Ba4LiLaZr2Ti2N9 (P4mm, no. 99) was studied in ML-r2SCAN+rVV10, where its shear modulus μ equals 41.3 GPa.

Within ML-DFT (r2SCAN), Sc3TaO6 (Ia-3, no. 206) is found to have a CBM effective mass of 1.96 mₑ.